Estimates, from a fitted model

For each compound: ML-estimated E_g [eV]; ML-estimated static dielectric constant
Rb₂AgCaO₄: 1.85 9
Ba₀.₈₅Nb₀.₁₅ZnGeTe₄: 0.99 13
NaInGe₃Se₈: 2.22 11
orthorhombic KZrAsO₅ [Pna2₁, orthorhombic]: 4.70 12
ZnIr₁.₆C₀.₄S₄: 1.47 13
Al0.42Ga0.58As: 1.96 12
KY₃O₅: 5.46 15
Br₁.₈₁CsI₁.₁₉Pb: 2.22 19
SrZnI₄: 4.17 7.2
Sm₀.₁Ce₀.₉O₁.₉: 3.18 24
monoclinic KMnBS₄ [P2₁/c, monoclinic]: 2.03 9
KHoO₂: 5.96 12
cubic Ga₀.₉₆In₀.₀₄Sb [F-43m, cubic]: 0.66 16
cubic Cd₂IN [Fm-3m, cubic]: 1.98 17
Eu₂CdSb₂: 0.56 21
AgBSe₁.₈Te₀.₂: 2.50 10
Cu₁.₈₅Zn₀.₅₂₈Fe₀.₁₃₂Cd₀.₄₄SnS₄.₁: 1.43 11
MgIr4Se8 [C2/m]: 0.84 16
In₀.₉Ga₀.₁As₀.₁₁N₀.₈₉: 0.86 14
Al₀.₆₄In₀.₁₃La₀.₁₇₂₅Nd₀.₀₅₇₅N: 3.43 17
Ta2CoS5: 0.44 27
Te₀.₉₆Se₀.₀₄: 0.36 43
Be₀.₄₃Zn₀.₅₇O: 4.75 8
Mg₀.₉₂Zn₀.₀₈MoO₄: 4.66 6.6